compound, symmetry, theory, result
TiPaAlO6, "P-31c, trigonal", ML-r2SCAN meta-GGA, high-frequency dielectric constant ε∞ 5.09
BaPtGa2O5, Pnma, ML-r2SCAN meta-GGA, heat of formation -1.97 eV atom⁻¹